Estimated by a model fitted to DFT

Compound; System; Theory; Result
bulk hexagonal BN; substitutional N on the B sublattice next to a Nb atom occupying a B site; ML-predicted HSE06; binding energy of the complex formed via N_B(0) + Nb_B(-1) → N_B–Nb_B(-1) 2.25 eV
fluorite CaF2; Hf_Ca-Ni_i pair; ML-predicted HSE06; complex binding energy, Hf_Ca(+1) + Ni_i(0) → Hf_Ca–Ni_i(+1) 0.68 eV